Surrogate-model predictions

* NbGa₃(101) (I4/mmm)/AgScSe₂(101̄2) (P3̄m1): ML-estimated r2SCAN+rVV10 (remark: this method failed a lab check: work of separation) work of separation 1.4 J/m²
* P4/mbm YB4(100) on Fm-3m Rh(111): ML-estimated r2SCAN+rVV10 work of separation 3.6 J/m²
* ScRh₃(111) (Pm3̄m)/PbTiO₃(100) (P4mm): ML-estimated r2SCAN+rVV10 (remark: this method failed a lab check: work of separation) work of separation 2 J/m²
* SrCuAs(101̄0) (P6₃/mmc)/BaMg₂P₂(101̄1) (P3̄m1): ML-estimated r2SCAN+rVV10 work of separation 0.9 J/m²
* HfO₂(011) (Pbca)/KAgO(101) (I4/mmm): ML-estimated r2SCAN+rVV10 work of separation 1.3 J/m²
* I4/mcm Zr2Ni(101) on Pbca ZnSb(010): ML-estimated r2SCAN+rVV10 (remark: this method failed a lab check: work of separation) work of separation 2.6 J/m²
* Pnma CoB(001) on P-3m1 MgBe2N2(0001): ML-estimated r2SCAN+rVV10 (remark: this method failed a lab check: work of separation) work of separation 2.5 J/m²
* Pd₂Si(0001) (P6̄2m)/TaN(101̄1) (P6̄m2): ML-estimated r2SCAN+rVV10 work of separation 3.8 J/m²
* Fe₃Al(110) (Fm3̄m)/Ga₄GeO₈(001) (C2/m): ML-estimated r2SCAN+rVV10 (remark: this method failed a lab check: work of separation) work of separation 2.7 J/m²
* Ti₃AlC(110) (Pm3̄m)/Ni₃Ge(100) (Pm3̄m): ML-estimated r2SCAN+rVV10 work of separation 5.4 J/m²
* C2/m BiSe2(100) on F-43m AlP(100): ML-estimated r2SCAN+rVV10 work of separation 1.2 J/m²
* RuAl(100) (Pm3̄m)/Rb₂CaH₄(001) (I4/mmm): ML-estimated r2SCAN+rVV10 (remark: this method failed a lab check: work of separation) work of separation 1.3 J/m²
* P-6m2 WC(10-11) on Fm-3m CoSi2(110): ML-estimated r2SCAN+rVV10 work of separation 4.1 J/m²
* CaCN₂(011̄2) (R3̄m)/CuRhO₂(101̄4) (R3̄m): ML-estimated r2SCAN+rVV10 work of separation 0.7 J/m²
* Ni₃Ge(110) (Pm3̄m)/GaF₃(101̄4) (R3̄c): ML-estimated r2SCAN+rVV10 (remark: this method failed a lab check: work of separation) work of separation 1.2 J/m²
* NiSb₂(010) (Pnnm)/VRh₃(110) (Pm3̄m): ML-estimated r2SCAN+rVV10 work of separation 4 J/m²
* BAs(110) (F4̄3m)/SrHfO₃(001) (Pnma): ML-estimated r2SCAN+rVV10 work of separation 1.9 J/m²
* CuAu(101) (P4/mmm)/Mg₃NF₃(100) (Pm3̄m): ML-estimated r2SCAN+rVV10 (remark: this method failed a lab check: work of separation) work of separation 1.1 J/m²
* Ti₃Al(0001) (P6₃/mmc)/NiSi₂(111) (Fm3̄m): ML-estimated r2SCAN+rVV10 work of separation 3.5 J/m²
* ScGe₂(010) (Cmcm)/BaGeF₆(011̄2) (R3̄m): ML-estimated r2SCAN+rVV10 (remark: this method failed a lab check: work of separation) work of separation 1 J/m²
* V₂O₅(001) (P2₁/m)/KAuO₂(011) (Pmmm): ML-estimated r2SCAN+rVV10 work of separation 0.5 J/m²
* P63/mmc PtSn(10-11) on C2/m Ga2O3(100): ML-estimated r2SCAN+rVV10 (remark: this method failed a lab check: work of separation) work of separation 0.8 J/m²
* ScAl₃(100) (Pm3̄m)/CaTe(100) (Fm3̄m): ML-estimated r2SCAN+rVV10 (remark: this method failed a lab check: work of separation) work of separation 0.5 J/m²
* YSi₂(112̄0) (P6/mmm)/Zr₅Ge₃(0001) (P6₃/mcm): ML-estimated r2SCAN+rVV10 work of separation 2.7 J/m²